1. Lu2 Rh3 Sc2 [R-3m]: ML-r2SCAN Im ε_inter at ħω = 1.5 eV 25.4
2. Ir2 Ni2 P1 Rh4 [P1]: ML-r2SCAN rms electron group velocity at EF 2.08 ×10⁵ m/s
3. Pt8 S1 Zn2 [Immm]: ML-r2SCAN fraction of daylight transmitted by a 10-nm-thick film 18.7 %
4. Ge2 Mn1 Ta1 [Cmmm]: ML-r2SCAN atomic volume 15.8 Å³/atom
5. Mn1 Pd1 Zr4 [I422]: ML-r2SCAN Im ε_inter at ħω = 1 eV 54.1
6. Bi2 Mg1 Sn2 [C2/m]: ML-r2SCAN+rVV10 elastic constant C44 14.1 GPa
7. O3 Pt1 Rb1 Sc1 [C2/m]: ML-r2SCAN crystallographic density Dx 6.79 g cm⁻³
8. Al4 Co1 La1 Si2 [P4/mmm]: ML-r2SCAN optical dielectric constant (real part, 633 nm) 4.0